A fitted model's guesses for known or invented materials (not calculations)

ML-r2SCAN with HSE06 band edges predicts that a native Si interstitial in MnCoSi₄ [No. 142] (remark: further charges may be stable) has a donor level (0/+) above E_v of 0.9 eV. ML-r²SCAN predicts that Zr6GaCr2 [P-62m] has a plasma energy of 2.2 eV. ML-r2SCAN+U predicts that VGaO₃ [No. 62] has an elastic shear modulus of 99 GPa. ML-r2SCAN+rVV10 predicts that CuZn(110) deposited on V-terminated V₃Si(001) (A15 structure) (remark: this method failed a lab check) has a separation work of 3.4 J/m2. ML-r2SCAN+rVV10 gives InAtBr2 [C2/m] an effective mass of electrons of 0.4 m_0. ML-r²SCAN predicts that SrCa3Cd4B8O20 [P21] (remark: without LO-TO splitting) has a highest optical phonon frequency at Γ of 1434 cm^-1. ML-r2SCAN+rVV10 gives amorphous Ta52Si29Ge19 oxide (remark: a learned potential made the glass) a material density of 5.3 g/cc. ML-r2SCAN+rVV10 with HSE06 band edges gives Ni(001) deposited on KMgF₃(110) (cubic perovskite structure) an n-type Schottky barrier height of 3.4 eV. ML-HSE06 + SOC gives Al₀.₅Ga₀.₅Sb/In₀.₄₃₇₅Al₀.₅₆₂₅P₀.₆₂₅Sb₀.₃₇₅ on a (001) InP substrate (remark: this method failed a lab check) a VBO (first layer − the second layer) of 0.7 eV. ML-r²SCAN gives crystalline HfTi on amorphous HfO2 (remark: a learned potential made the glass; this method failed a lab check) an effective work function of 3.6 eV. ML-r²SCAN gives V₆OCl [No. 163] an estimated band gap E_g of 0.0 eV. ML-r2SCAN+rVV10 predicts that C₅H₁₂N₂As [No. 15] has an effective mass (holes) of 5 m_0. ML-r²SCAN predicts that CsPb2IrO6 [R3] has an E_form of -1.1 eV atom⁻¹. ML-r²SCAN predicts that Y₁₂Ni₅Ga [No. 71] has a plasma energy of 1.6 eV. ML-r²SCAN gives amorphous Si79Al21 oxynitride with 58% N (remark: a learned potential made the glass) a static k value of 7.5. ML-r²SCAN predicts that the (010) face of Ba₈Nb₁₅AsO₄₈ [No. 8] has an E_vac − E_VBM of 6.1 eV. ML-r²SCAN predicts that the (001) face of LaMoO₄ [No. 88] has an E_vac − E_VBM of 3.9 eV. ML-r2SCAN+rVV10 predicts that Be5Al10Sn3Ge2P20 [I-4] (temperature: 300) has an isotope-pure κ_ph at room temperature, averaged over directions (BTE, r2SCAN) of 37 W/mK. ML-r²SCAN predicts that crystalline N on amorphous Al2O3 (remark: a learned potential made the glass; this method failed a lab check) has an effective work function of 4.3 eV. ML-HSE gives H in an interstitial position in calcium sulfide (CaS) [No. 225] (remark: further charges may be stable) a donor level (0/+) above E_v of 2.2 eV. an ML model of the study of adsorption in HSE06 (starting from r2SCAN+rVV10's structures) predicts that the (010) surface of HgF2 [Pbcn] has an E_ads of CO (HSE06) of -0.1 eV. ML-r²SCAN predicts that Zr₂Mn₅Sn₃ [No. 156] has an estimated band gap E_g of 0.0 eV. ML-r2SCAN+rVV10 predicts that Mg2CdTeS2 [Cmc21] (remark: without LO-TO splitting) has a highest optical phonon frequency at Γ of 343 cm^-1. ML-r2SCAN+rVV10 predicts that amorphous Sb5Se91Ti4 (remark: a learned potential made the glass) has a Young modulus of 13 GPa.